A fitted model's guesses for known or invented materials (not calculations)

ML-r²SCAN with HSE06's shift run on glassy Si27.8Al12.5O30.5N29.3 (remark: a learned potential made the glass; this method failed a lab check) finished: estimated optical gap E_opt from Tauc extrapolation = 5.18 eV